crystal & space group & functional & K0 [GPa] \\
\hline
LaBiV5O18As & C2, No. 5 & ML-r2SCAN meta-GGA & 50.0 \\
Zr3La2Ba & P-3m1, No. 164 & ML-r2SCAN+rVV10 & 34.7 \\